# Properties predicted by machine learning for materials that may not exist (not calculations)

[ML-r2SCAN+rVV10] bilayer YTe3 (remark: this method failed a lab check): energy per unit area required to separate the layers = 0.380 J/m^2
[ML-r2SCAN+rVV10] bilayer TaCoTe4 (remark: this method failed a lab check): energy per unit area required to separate the layers = 0.357 J/m^2
[ML-r2SCAN+rVV10] bilayer Mn2Bi2S5 (remark: this method failed a lab check): energy per unit area required to separate the layers = 0.360 J/m^2
[ML-r2SCAN+rVV10] bilayer TiTeS (remark: this method failed a lab check): energy per unit area required to separate the layers = 0.319 J/m^2